In place of calculations or measurements, all entries below give a machine-learned model's estimate of what the named method would yield. Some random noise has been added.

At the estimated r2SCAN level, the work of separation (relaxed separated slabs minus the joined interface, per unit area, with the impurity on its preferred side) for fluorite-type SrF2(110) coated with Ir(111), with 8.5 B atoms per square nanometre at the boundary (remark: not checked against measurements) is 1.1 J/m².
Applied to the TiN(001)-on-La-ended X1 oxyorthosilicate-type La2SiO5(010) interface carrying Al at an areal density of 7.3 nm^-2 (remark: this method failed a lab check: a work of adhesion's change between two substrates), estimated r2SCAN+rVV10 gives the relaxed separation work (lower of the values for leaving the impurity on the film or on the substrate) as 1.1 J/m2.
The estimated HSE06 result for the incremental binding energy (separate cluster and interstitial minus the combined complex, all neutral) of the defect in Si (Fd-3m) made by adding the Ta_i defect to a cluster of four Se substituted next to a vacancy is about 0.8 eV.
In estimated r2SCAN, the work of separation (relaxed, with the impurity staying on whichever surface gives the lower energy) associated with the In(101)/La-ended La2SiO5(010) (X1 oxyorthosilicate structure) interface after the addition of 6.5 Cl atoms per square nanometre (remark: not checked against measurements) is 0.7 J/m².
System: Mo on Si(001) with Al at an interstitial site at the interface (remark: an idealized interface); functional: estimated r2SCAN; segregation energy (dopant energy at the best interface site minus that inside the semiconductor): about -1.5 eV.
In the case of a substitutional Mg atom located at the SiGe(001)/VRh3 boundary (remark: an idealized interface), the segregation energy per atom (most stable interface position minus a position inside the semiconductor) from estimated r2SCAN is -1.8 eV.
The estimated HSE06 number for the binding energy (drop in energy from two distant neutral defects to one neutral pair) of the nearest-neighbour configuration of a substitutional Mg atom and one Hf atom in an interstitial position in C is 9.11 eV.
We consider a layer of Ir(001) on a substrate of rutile-type IrO2(110) with a sheet density of 1.4e15 N atoms per cm² sandwiched between them (remark: this method has passed no lab check, and failed one on pairs that react), for which the estimated r2SCAN+rVV10 interfacial work of separation is 0.3 J/m2.
Note that the estimated r2SCAN best-site segregation energy (interface minus semiconductor interior) for the Ti interstitial at the buried interface of Hf5Si3 (Mn5Si3 type)-covered Ge(110) (remark: an idealized interface) is -2.48 eV.
Entry for a vacancy left by a missing Al atom and a single Be atom replacing Al on neighbouring sites in zinc-blende AlAs: estimated HSE06 neutral-pair binding energy = 0.5 eV.
Here the interfacial work of separation for a layer of W(110) on a substrate of Hf-ended SrHfO3(101) (orthorhombic perovskite structure) with 9.0 atoms of Cr per square nanometre sandwiched between them (remark: not checked against measurements) is given by estimated r2SCAN as 1.85 J/m2.
